Approximate values from a learned model for possibly hypothetical materials (not simulated directly)

ordered Sn0.75Ge0.25O2 [I-42m], tin self-interstitial (Sn_i)
functional: ML-r2SCAN with HSE06 band edges
remark: further charges may be stable
charge-state transition level (0/+1) referenced to the VBM: 3.03 eV

BKNaP2Rb [C2/m], phosphorus on the sodium site (P_Na)
functional: ML-hybrid DFT (HSE06)
remark: further charges may be stable
charge-state transition level (0/+1) referenced to the VBM: 0.63 eV

ordered Sb0.5P2.5Al2 [Imm2], chromium-for-antimony substitution (Cr_Sb)
functional: ML-r2SCAN with HSE06 band edges
remark: further charges may be stable
charge-state transition level (0/+1) referenced to the VBM: 0.21 eV

BaIO6Sc [P312], oxygen vacancy (V_O)
functional: ML-hybrid DFT (HSE06)
remark: further charges may be stable
charge-state transition level (0/+1) referenced to the VBM: 1.89 eV

AlCuO2 [P6_3/mmc], cobalt-for-copper substitution (Co_Cu)
functional: ML-hybrid DFT (HSE06)
remark: further charges may be stable
charge-state transition level (0/+1) referenced to the VBM: 0.91 eV

AgInS5Zn3 [P1], nitrogen-for-sulfur substitution (N_S)
functional: ML-r2SCAN with HSE06 band edges
remark: further charges may be stable
charge-state transition level (0/+1) referenced to the VBM: 0.13 eV

CuScSe3Sr [P2_1/m], samarium-for-strontium substitution (Sm_Sr)
functional: ML-DD-RSH-CAM
remark: further charges may be stable; 4f levels left out
charge-state transition level (0/+1) referenced to the VBM: 1.65 eV

AsKO3 [Pbcn], potassium vacancy (V_K)
functional: ML-DD-RSH-CAM
remark: further charges may be stable
charge-state transition level (0/+1) referenced to the VBM: 2.02 eV

ordered Mg0.75Zn0.25O [P4/mmm], aluminum-for-zinc substitution (Al_Zn)
functional: ML-r2SCAN with HSE06 band edges
remark: further charges may be stable
charge-state transition level (0/+1) referenced to the VBM: 4.52 eV

Nb2O8ZnZr [P2], aluminum-for-zinc substitution (Al_Zn)
functional: ML-r2SCAN with HSE06 band edges
remark: further charges may be stable
charge-state transition level (0/+1) referenced to the VBM: 4.13 eV

P3Ru [P-1], selenium-for-phosphorus substitution (Se_P)
functional: ML-r2SCAN with HSE06 band edges
remark: further charges may be stable
charge-state transition level (0/+1) referenced to the VBM: 1.84 eV

ordered Mg0.5Zn0.5Se [Pna2_1], nickel-for-magnesium substitution (Ni_Mg)
functional: ML-r2SCAN+rVV10 with HSE06 band edges
remark: further charges may be stable
charge-state transition level (0/+1) referenced to the VBM: 0.41 eV

ordered Sr0.2Ca0.8O [C2/m], barium-for-strontium substitution (Ba_Sr)
functional: ML-DD-RSH-CAM
remark: further charges may be stable
charge-state transition level (0/+1) referenced to the VBM: 1.35 eV

AlBi7CsCu7Te17 [Pnma], tellurium self-interstitial (Te_i)
functional: ML-r2SCAN+rVV10 with HSE06 band edges
remark: further charges may be stable
charge-state transition level (0/+1) referenced to the VBM: 0.35 eV

Sr2Si [Pnma], Nb on Si's site
functional: ML-r2SCAN with HSE06 band edges
remark: further charges may be stable
charge-state transition level (0/+1) referenced to the VBM: 0.45 eV

Al2Ru [Fddd], titanium-for-aluminum substitution (Ti_Al)
functional: ML-r2SCAN with HSE06 band edges
remark: further charges may be stable
charge-state transition level (0/+1) referenced to the VBM: 0.30 eV

SSeW [P-6m2], tungsten vacancy (V_W)
functional: ML-hybrid DFT (HSE06)
remark: further charges may be stable
charge-state transition level (0/+1) referenced to the VBM: 0.26 eV

O4PdSe [C2/c], iodine-for-oxygen substitution (I_O)
functional: ML-r2SCAN with HSE06 band edges
remark: further charges may be stable
charge-state transition level (0/+1) referenced to the VBM: 0.88 eV

AlCOSc [P6_3mc], bromine-for-carbon substitution (Br_C)
functional: ML-r2SCAN with HSE06 band edges
remark: further charges may be stable
charge-state transition level (0/+1) referenced to the VBM: 2.25 eV

Mg8OSe7 [F-43m], selenium self-interstitial (Se_i)
functional: ML-hybrid DFT (HSE06)
remark: further charges may be stable
charge-state transition level (0/+1) referenced to the VBM: 0.65 eV

TaRuAs [F-43m], O on As's site
functional: ML-DD-RSH-CAM
remark: further charges may be stable
charge-state transition level (0/+1) referenced to the VBM: 0.22 eV

C4N4PtRb2 [Imma], oxygen-for-nitrogen substitution (O_N)
functional: ML-r2SCAN with HSE06 band edges
remark: further charges may be stable
charge-state transition level (0/+1) referenced to the VBM: 2.47 eV

Ca3N3V [Cmcm], hydrogen interstitial defect (H_i)
functional: ML-hybrid DFT (HSE06)
remark: further charges may be stable
charge-state transition level (0/+1) referenced to the VBM: 0.89 eV

Zr3TiSe8 [R-3m], interstitial Li
functional: ML-r2SCAN+rVV10 with HSE06 band edges
remark: further charges may be stable
charge-state transition level (0/+1) referenced to the VBM: 0.67 eV

BaSi4O9 [P-6c2], Fe on Si's site
functional: ML-hybrid DFT (HSE06)
remark: further charges may be stable
charge-state transition level (0/+1) referenced to the VBM: 0.76 eV

B3FMg5O9 [Pnma], nitrogen-for-oxygen substitution (N_O)
functional: ML-hybrid DFT (HSE06)
remark: further charges may be stable
charge-state transition level (0/+1) referenced to the VBM: 0.03 eV

AgAl5Se8 [P2_1], selenium on the aluminum site (Se_Al)
functional: ML-hybrid DFT (HSE06)
remark: further charges may be stable
charge-state transition level (0/+1) referenced to the VBM: 0.47 eV

GaInO3 [P6_3/mmc], nickel-for-indium substitution (Ni_In)
functional: ML-r2SCAN with HSE06 band edges
remark: further charges may be stable
charge-state transition level (0/+1) referenced to the VBM: 1.22 eV

AgInS2 [I-42d], strontium-for-silver substitution (Sr_Ag)
functional: ML-r2SCAN with HSE06 band edges
remark: further charges may be stable
charge-state transition level (0/+1) referenced to the VBM: 1.44 eV

BeRbScTe3 [Cmcm], scandium on the beryllium site (Sc_Be)
functional: ML-DD-RSH-CAM
remark: further charges may be stable
charge-state transition level (0/+1) referenced to the VBM: 1.38 eV

CuAlS2 [I-42d], Ti on Cu's site
functional: ML-r2SCAN with HSE06 band edges
remark: further charges may be stable
charge-state transition level (0/+1) referenced to the VBM: 2.00 eV

Li2ScIO6 [R3], Cr on Sc's site
functional: ML-hybrid DFT (HSE06)
remark: further charges may be stable
charge-state transition level (0/+1) referenced to the VBM: 1.05 eV